Estimates, from a fitted model

Columns: ML-estimated Young modulus [GPa]; ML-estimated highest optical phonon frequency [THz]; ML-estimated volume modulus [gigapascals]; ML-estimated average atomic volume [Å³]
NbSbAl2O8 | 275 27 197 10.79
HfNa8Te2O12 | 104 21 73 12.31
Ni2BaGe2 | 77 7.7 57 20.4
Zr0.9Hf0.1O | 268 17 195 12.77
BeCN2 | 146 63 109 9.60
La0.44Ho2.56NbO7 | 194 26 138 13.38
Lu6O15Rh4 | 197 20 190 11.72
Ni3Zn3Dy3Ge7 | 135 8.4 100 17.04
Al0.8Co6.004Si0.316W0.88 | 248 10 221 11.46
Ta0.15Fe0.85 | 234 9.6 170 12.56
Sn6Fe4Tb5Mg5P12 | 109 11 72 19.88
Na0.95Bi0.05W2 (Fd-3m) | 155 9.7 146 18.20
Fe2NbTaO8 | 213 25 200 11.20
Fe4Al12Mg5Gd5Ge6 | 139 11 89 18.01
Ni2.74Co0.3Al0.88Ta0.08 | 215 10 182 11.48
YB2Si2 | 210 23 132 13.63
Co23Ti6 | 194 9.3 187 11.92
ZnDyCsO3 | 97 19 80 16.91
In2Nb | 141 6.7 96 21.1
Ta2Si | 322 13 221 16.02
AsNO | 67 30 39.4 14.89
VC0.836Si0.044 (Fm-3m) | 412 23 256 9.74
Fe0.21Rh1.79 (Pm-3m) | 339 7.1 248 13.71
TiGaSi2Sn2 | 149 11 94 18.60
Na3V0.3P0.7O4 | 69 31 53 12.67
Al2Mg3Ge3 | 83 9.1 61 19.80
V2Ga | 217 9.5 151 14.04
Mg4Al1.8Zr0.2N | 114 14 70 17.13
NaZrTaNbVC5 | 335 23 204 11.65
Zr2SnSi | 174 11 121 20.0
IrCu3C4 | 153 38 143 11.15
Co2NbB4 (Immm) | 436 26 278 8.58